- Ag6GeUS8 (P-4m2, tetragonal): ML-r²SCAN and r²SCAN+rVV10 highest polar longitudinal optical phonon frequency 391 cm^-1
- Fe6Sc8MgGe3B3 (Pm, monoclinic): ML-DFT-r2SCAN magnetic ordering temperature in the mean-field approximation 917 K
- ZrMg22Tb6 (R3m, rhombohedral): ML-DFT-r2SCAN 12 component of the elastic stiffness tensor in Voigt notation 28 GPa
- MnYSr2 (C2/m, monoclinic): ML-DFT-r2SCAN universal anisotropy index A^U 1.27